Properties predicted by machine learning for materials that may not exist (not simulated directly).

[an ML model of a dielectric-dependent hybrid + SOC] Ba0.5Ca0.5Hf0.25Sn0.75O3/PbTiO3 heterojunction, coherently strained to (001)-oriented SrTiO3 (remark: this method failed a lab check): ΔE_c (PbTiO3 relative to Ba0.5Ca0.5Hf0.25Sn0.75O3) = -1.28 eV
[ML-r2SCAN] Si2AuC [P63/mmc], (10-10) surface: work function = 4.79 eV